Estimated by a model fitted to DFT

With surrogate r2SCAN+rVV10, we obtain for ScPd₃ (111) (Pm3̄m) on a PaAs (100) (Fm3̄m) substrate a work of separation of 2.81 J/m².

With surrogate r2SCAN+rVV10, we obtain for Ta₂GaC (0001) (P6₃/mmc) on an Ir₂Si (010) (Pnma) substrate a work of separation of 5.95 J/m².